Estimated by a model fitted to DFT

- 4H-SiC, interstitial Co atom next to Ge occupying one C site: ML-HSE06 energy gain upon Ge_C(0) + Co_i(+2) → Ge_C–Co_i(+2) 0.34 eV
- monoclinic HfO2, nearest-neighbour pair of interstitial O and a single Y atom replacing Hf: ML-predicted HSE06 reaction energy gain for Y_Hf(-1) + O_i(+2) → Y_Hf–O_i(+1) 0.94 eV
- In0.5Ga0.5As, with In and Ga in alternate (001) planes (the real alloy is mostly random), Na on the Ga site next to a Cr interstitial: ML-estimated HSE06 energy gain upon Na_Ga(-1) + Cr_i(+1) → Na_Ga–Cr_i(0) 1.45 eV
- zinc-blende SiGe (F-43m), complex of Al at a site normally held by Ge and the F interstitial at nearest-neighbour separation, an ordered alloy: ML-estimated HSE06 charge-conserving binding energy for Al_Ge(-1) + F_i(+1) → Al_Ge–F_i(0) 1.06 eV
- β-Ga2O3 (C2/m), complex of substitutional Mo on the Ga sublattice and a Mo atom occupying a Ga site: estimated HSE06 binding energy of the pair in charge state +1 0.12 eV
- zinc-blende GaP, sulfur in place of one phosphorus atom beside carbon in place of one phosphorus atom: surrogate HSE06 pair binding energy for a Fermi level at the conduction band's bottom 0.38 eV
- wurtzite GaN (P63mc), interstitial O beside a Li atom occupying a Ga site: estimated HSE06 pair binding energy (Li_Ga(+1) + O_i(+1) → Li_Ga–O_i(+2)) 2.13 eV
- InGaZnO4 (P2/m), Mn on Zn's site next to a vacancy of Ga, an ordered alloy: surrogate HSE06 Fermi-level-dependent binding energy at the conduction band's bottom 0.04 eV
- θ-Al2O3, one N atom in an interstitial position as a nearest neighbour of Sr on the Al sublattice: surrogate HSE06 pair binding energy (Sr_Al(0) + N_i(+1) → Sr_Al–N_i(+1)) 1.36 eV
- bulk 2H-MoS2, As on the S sublattice in the first coordination shell of one Mg atom in place of a host Mo atom: estimated HSE06 complex binding energy with E_F at mid-gap 0.3 eV
- alpha-BeO, P_O substitutional defect in the first coordination shell of substitutional Li on the Be site: estimated HSE06 binding energy of the -1 complex 0.16 eV
- tetragonal SrTiO3 (I4/mcm), first-neighbour pair formed by Na occupying one Sr site and the Re-on-Ti substitution: ML-HSE06 reaction energy gain for Na_Sr(-1) + Re_Ti(0) → Na_Sr–Re_Ti(-1) -0.05 eV
- diamond, Pd_C-Li_i pair: estimated HSE06 pair binding energy (Pd_C(-2) + Li_i(+1) → Pd_C–Li_i(-1)) 4.33 eV
- cubic Y2O3, complex of a Mo atom occupying an Y site and a Cu_i interstitial: surrogate HSE06 binding energy in the neutral charge state 1.12 eV
- cuprite Cu2O, complex of B on the Cu site and a Mg_Cu substitution: ML-predicted HSE06 binding energy (Fermi level at the valence band's top) -1.48 eV
- rhombohedral LaAlO3, 1NN complex of the Sr-on-La substitution with one Cl atom in an interstitial position: estimated HSE06 defect-pair binding energy for Sr_La(0) + Cl_i(+2) → Sr_La–Cl_i(+2) 0.7 eV
- zinc-blende GaAs, tellurium on the arsenic site paired with a nitrogen interstitial: ML-predicted HSE06 complex binding energy, Te_As(+1) + N_i(-1) → Te_As–N_i(0) 0.57 eV
- bixbyite In2O3, S occupying one O site and Lu at a site normally held by In side by side: ML-estimated HSE06 charge-conserving binding energy for Lu_In(0) + S_O(+2) → Lu_In–S_O(+2) 0 eV
- zinc-blende GaSb, one Zr atom in place of a host Ga atom adjacent to the C_Sb substitutional defect: ML-HSE06 binding energy when E_F lies at the conduction band's bottom 0.48 eV
- HfZrO4 (Pc), single Ti atom replacing Zr adjacent to C on the Zr sublattice, an ordered alloy: ML-predicted HSE06 equilibrium binding energy at mid-gap 0.51 eV
- ZB InP, Ca on In's site next to Zn on In's site: ML-estimated HSE06 charge-conserving binding energy for Ca_In(-1) + Zn_In(-1) + 2 h⁺ → Ca_In–Zn_In(0) 0.13 eV
- h-BN (P63/mmc), Mg on the B site next to Ti at a B site: ML-HSE06 binding energy of the +2 complex 0.37 eV
- zinc-blende AlAs (F-43m), In_Al-Nb_Al pair: ML-estimated HSE06 binding energy (positive if they attract) (In_Al(0) + Nb_Al(+2) → In_Al–Nb_Al(+2)) 0.03 eV
- zincite (ZnO), single Sb atom replacing Zn paired with In on the Zn sublattice at nearest-neighbour distance: ML-estimated HSE06 reaction energy gain for In_Zn(+1) + Sb_Zn(+2) → In_Zn–Sb_Zn(+3) -0.89 eV